Machine-learning estimates, not calculations

estimated hybrid DFT (HSE06) run on sphalerite-type cadmium telluride, nearest-neighbor Ni_Cd–Sn_Cd pair finished: E_b (positive means attraction) for neutral defects = 0.13 eV
ML-hybrid DFT (HSE06) run on hexagonal lanthanum(III) oxide [P-3m1, trigonal], nearest-neighbor Cr_i–Cr_i pair (remark: shallow levels aren't counted) finished: (3+/2+) thermodynamic transition level above the valence band edge = 2.63 eV
ML-hybrid DFT (HSE06) run on monoclinic hafnium dioxide [P2_1/c, monoclinic], nearest-neighbor Li_Hf–Se_O pair finished: E_b (positive means attraction) for (Li_Hf–Se_O)^3- from Li_Hf^3- + Se_O^0 = 1.13 eV
ML-estimated hybrid DFT (HSE06) run on 2H-tungsten disulphide, nearest-neighbor Sc_W–Vac_W pair (remark: shallow levels aren't counted) finished: (-/2-) thermodynamic transition level above the valence band edge = 0.63 eV
estimated hybrid DFT (HSE06) run on rutile germanium oxide, nearest-neighbor Cd_Ge–Cd_Ge pair (remark: shallow levels aren't counted) finished: (+/0) thermodynamic transition level above the valence band edge = 0.09 eV
estimated hybrid DFT (HSE06) run on quartz (silicon dioxide) [P3_221, trigonal], nearest-neighbor C_Si–Li_Si pair finished: E_b (positive means attraction) for (C_Si–Li_Si)^2+ from C_Si^+ + Li_Si^+ = 1.22 eV
ML-predicted hybrid DFT (HSE06) run on zircon-type hafnium orthosilicate, nearest-neighbor Be_Hf–Se_O pair (remark: shallow levels aren't counted) finished: (4+/2+) thermodynamic transition level below the conduction band edge = 6.79 eV
surrogate DFT (r2SCAN) run on garnet Y3Al5O12, interstitial arsenic (As_i) diffusion, triply positive finished: migration barrier = 1.31 eV
ML-estimated hybrid DFT (HSE06) run on monoclinic zirconium oxide, nearest-neighbor In_Zr–Mn_Zr pair (remark: shallow levels aren't counted) finished: acceptor ionization energy (0/-) = 1.31 eV
ML-predicted hybrid DFT (HSE06) run on diamond-cubic germanium, nearest-neighbor Bi_Ge–Mn_i pair (remark: shallow levels aren't counted) finished: donor ionization energy (+/0) = 0.11 eV
estimated hybrid DFT (HSE06) run on InGaZnO4 (IGZO) [P2/m, monoclinic], nearest-neighbor P_In–F_i pair, an ordered alloy finished: E_b (positive means attraction) for neutral defects = 2.8 eV
ML-hybrid DFT (HSE06) run on wurtzite AlN [P63mc], Ge on Al's site next to Mn on Al's site (remark: shallow levels aren't counted) finished: (0/2-) thermodynamic transition level above the valence band edge = 5.15 eV
ML-estimated hybrid DFT (HSE06) run on MgO [Fm-3m], C on O's site next to Zn on Mg's site (remark: shallow levels aren't counted) finished: (-/2-) thermodynamic transition level above the valence band edge = 4.35 eV
ML-estimated hybrid DFT (HSE06) run on β-Ga2O3 [C2/m], Al on Ga's site next to interstitial Cl (remark: shallow levels aren't counted) finished: acceptor ionization energy (0/-) = 3.57 eV
ML-estimated hybrid DFT (HSE06) run on C (carbon) [Fd-3m, cubic], nearest-neighbor Fe_i–Na_i pair finished: E_b (positive means attraction) for (Fe_i–Na_i)^- from Fe_i^- + Na_i^+ + e⁻ = 2.44 eV
ML-hybrid DFT (HSE06) run on 4H-silicon carbide [P6_3mc, hexagonal], nearest-neighbor As_Si–Se_C pair finished: E_b (positive means attraction) for (As_Si–Se_C)^0 from As_Si^+ + Se_C^0 + e⁻ = 0.8 eV
estimated DFT (r2SCAN) run on rhombohedral lanthanum aluminum oxide, interstitial boron (B_i) diffusion, singly positive finished: migration barrier = 1.71 eV
estimated hybrid DFT (HSE06) run on CaF2 [Fm-3m], Be on Ca's site next to a vacancy of F (remark: shallow levels aren't counted) finished: (+/0) thermodynamic transition level above the valence band edge = 7.62 eV
ML-hybrid DFT (HSE06) run on Cu2O [Pn-3m], Li on Cu's site next to P on Cu's site finished: E_b (positive means attraction) for E_F at the CBM = 0.19 eV
ML-predicted hybrid DFT (HSE06) run on c-boron nitride, nearest-neighbor C_N–Mg_B pair finished: E_b (positive means attraction) for (C_N–Mg_B)^- from C_N^0 + Mg_B^- = 0.1 eV
ML-hybrid DFT (HSE06) run on molybdenite (molybdenum(IV) sulfide) [P6_3/mmc, hexagonal], nearest-neighbor B_Mo–W_Mo pair (remark: shallow levels aren't counted) finished: acceptor ionization energy (0/-) = 0.24 eV
ML-estimated DFT (r2SCAN) run on orthorhombic yttrium trifluoride, interstitial cobalt (Co_i) diffusion, net charge 0 finished: migration barrier = 0.69 eV
surrogate hybrid DFT (HSE06) run on GaAs [F-43m], Hf migration by the interstitial mechanism, zinc-blende, charge +2 finished: migration barrier = 1.87 eV
ML-estimated hybrid DFT (HSE06) run on zinc-blende SiGe [F-43m], S on Ge's site next to interstitial H, an ordered alloy finished: E_b (positive means attraction) for neutral defects = 1.65 eV